# Properties predicted by machine learning for known or invented materials (not simulated directly)

crystal & method & remark & energy of formation from the elements [eV/atom] \\
\hline
melt-quenched amorphous Ca$_{17.5}$Al$_{15.4}$Si$_{8.8}$O$_{58.2}$ & ML-r²SCAN+rVV10 & a learned potential made the glass & -3.26 \\
melt-quenched amorphous tantalum-arsenic-selenium (16 at.% Ta, 33 at.% As and 51 at.% Se) & ML-r²SCAN+rVV10 & a learned potential made the glass & -0.35 \\
melt-quenched amorphous Hf$_{17.9}$Pb$_{16.7}$Zr$_{4.3}$O$_{61.1}$ & ML-r²SCAN+rVV10 & a learned potential made the glass & -2.85 \\
melt-quenched amorphous Sc$_{25.5}$Hf$_{7.6}$Mg$_{6.8}$O$_{60.2}$ & ML-r²SCAN+rVV10 & a learned potential made the glass & -3.64 \\
amorphous Hf70Si22Zr8 oxide & ML-r²SCAN+rVV10 & a learned potential made the glass & -3.54 \\
melt-quenched amorphous cobalt-boron-phosphorus (32 at.% Co, 15 at.% B and 53 at.% P) & ML-r2SCAN & a learned potential made the glass & -0.17 \\
amorphous C44N32P16O8 at 2.519 g/cm³ & ML-r²SCAN+rVV10 & a learned potential made the glass & -0.34 \\
melt-quenched amorphous Bi$_{33.6}$P$_{4.6}$O$_{61.8}$ & ML-r²SCAN+rVV10 & a learned potential made the glass & -1.51 \\